Machine-learning estimates, not calculations

Formula, Space group, System, Theory, Result
zinc blende Si0.5Ge0.5, -, "As_Ge-Sn_Ge complex, atomically ordered alloy", ML-predicted hybrid DFT (HSE06), "pair binding energy for p-type limit, E_F = E_v (positive means attraction) 0.02 eV"
diamond cubic Si, -, B_Si-La_Si complex, surrogate hybrid DFT (HSE06), pair binding energy for B_Si[−] + La_Si[2+] ⇌ (B_Si-La_Si)[+] (positive means attraction) 1.35 eV
alpha-quartz SiO2, P3_221, C_Si-Cd_Si complex, estimated hybrid DFT (HSE06), pair binding energy for C_Si[0] + Cd_Si[2−] ⇌ (C_Si-Cd_Si)[2−] (positive means attraction) 0.89 eV
wurtzite ZnO, -, Al_Zn-S_O complex, ML-estimated hybrid DFT (HSE06), pair binding energy for Al_Zn[+] + S_O[0] ⇌ (Al_Zn-S_O)[+] (positive means attraction) -0.33 eV
molybdenite (MoS2), P6_3/mmc, N_S-V_S complex, estimated hybrid DFT (HSE06), pair binding energy for E_F = E_v + E_g/2 (positive means attraction) 0.17 eV
C-type Y2O3, -, In_Y-V_Y complex, surrogate hybrid DFT (HSE06), pair binding energy for E_F = E_v + E_g/2 (positive means attraction) 0.14 eV
baddeleyite (ZrO2), -, Ta_Zr-Li_i complex, ML-predicted hybrid DFT (HSE06), pair binding energy for Ta_Zr[+] + Li_i[+] ⇌ (Ta_Zr-Li_i)[2+] (positive means attraction) -0.09 eV
wurtzite GaN, P63mc, Sn on Ga's site next to interstitial Cl, ML-hybrid DFT (HSE06), "pair binding energy for p-type limit, E_F = E_v (positive means attraction) -0.61 eV"
m-HfO2, -, As_Hf-Y_Hf complex, ML-hybrid DFT (HSE06), pair binding energy for As_Hf[−] + Y_Hf[−] ⇌ (As_Hf-Y_Hf)[2−] (positive means attraction) -0.02 eV
cubic gallium arsenide, -, bromine dopant on an arsenic site paired with an indium dopant on a gallium site, ML-predicted hybrid DFT (HSE06), pair binding energy for Br_As[0] + In_Ga[0] ⇌ (Br_As-In_Ga)[0] (positive means attraction) 0.29 eV
alpha-Al2O3, R-3c, Cu on Al's site next to Se on O's site, surrogate hybrid DFT (HSE06), pair binding energy for Cu_Al[+] + Se_O[2+] ⇌ (Cu_Al-Se_O)[3+] (positive means attraction) 2.4 eV
HfSiO4, I4_1/amd, Cl_i-H_i complex, ML-hybrid DFT (HSE06), pair binding energy for Cl_i[−] + H_i[−] ⇌ (Cl_i-H_i)[2−] (positive means attraction) 0.28 eV
β-Si3N4, P63/m, C on Si's site next to C on Si's site, ML-estimated hybrid DFT (HSE06), "pair binding energy for p-type limit, E_F = E_v (positive means attraction) 0.97 eV"
4H-SiC, -, C_Si-In_C complex, ML-hybrid DFT (HSE06), pair binding energy for C_Si[0] + In_C[+] ⇌ (C_Si-In_C)[+] (positive means attraction) 2.23 eV
β-Ga2O3, C2/m, Hf on Ga's site next to Mo on Ga's site, ML-hybrid DFT (HSE06), "pair binding energy for n-type limit, E_F = E_c (positive means attraction) 0.07 eV"
zinc-blende InP, F-43m, "Mg on In's site next to interstitial vanadium (V, which isn't a vacancy)", ML-estimated hybrid DFT (HSE06), "pair binding energy for p-type limit, E_F = E_v (positive means attraction) 1.2 eV"
hexagonal La2O3, P-3m1, F_O-Na_i complex, ML-predicted hybrid DFT (HSE06), pair binding energy for neutral pair from neutral constituents (positive means attraction) 0.53 eV
rhombohedral perovskite LaAlO3, -, N_O-Be_i complex, ML-hybrid DFT (HSE06), pair binding energy for N_O[4+] + Be_i[2+] ⇌ (N_O-Be_i)[6+] (positive means attraction) -1 eV
2H-WSe2, P6_3/mmc, Te_Se-F_i complex, estimated hybrid DFT (HSE06), pair binding energy for Te_Se[0] + F_i[−] ⇌ (Te_Se-F_i)[−] (positive means attraction) 0 eV
zinc blende ZnS, F-43m, Y_Zn-V_Zn complex, surrogate hybrid DFT (HSE06), pair binding energy for neutral pair from neutral constituents (positive means attraction) 3.15 eV
diamond (C), -, Ca_C-O_C complex, estimated hybrid DFT (HSE06), pair binding energy for Ca_C[0] + O_C[0] ⇌ (Ca_C-O_C)[0] (positive means attraction) 5.89 eV
cubic BAs, F-43m, Hf on B's site next to Sc on B's site, ML-hybrid DFT (HSE06), pair binding energy for neutral pair from neutral constituents (positive means attraction) 0.09 eV
cubic GaP, -, Mg_Ga-K_i complex, estimated hybrid DFT (HSE06), pair binding energy for neutral pair from neutral constituents (positive means attraction) 2.76 eV
InGaZnO4, P2/m, "Y_In-V_O complex, atomically ordered alloy", ML-predicted hybrid DFT (HSE06), pair binding energy for Y_In[0] + V_O[0] ⇌ (Y_In-V_O)[0] (positive means attraction) -0.2 eV